These calculated values have been blurred a little, so none is exact.

Estimated metastable Ec − ε(-6/-7) for Ta at the Hf position complexed with Al at the Hf position in ferroelectric orthorhombic HfO2 (remark: some electrons of Al_Hf–Ta_Hf(-6) may be the host's own; Al_Hf–Ta_Hf(-6) may not be converged) (approximate HSE06): about -0.4 eV.
Note that the approximate r²SCAN+rVV10 with HSE06 band edges CBO (ZrS3 − GeH) for zirconium trisulfide/germanium monohydride bilayer (remark: unreliable, as it has next to no gap) is -1.49 eV.
Modelling interstitial H complexed with Zr at the Al position in w-AlN with approximate HSE06, one finds that the metastable ε(+2/+1) − Ev is about 3.32 eV.
According to approximate r²SCAN+rVV10, the work per unit area to separate the interface into two free surfaces for F-43m HfPdSn(100) on P4/nmm Bi2OS2(001) equals 1.38 J/m^2.
The approximate r²SCAN+rVV10 with HSE06 band edges data give the CBO (BiBrTe − MgAl2Se4) for BiBrTe on MgAl2Se4 as about -1.52 eV.
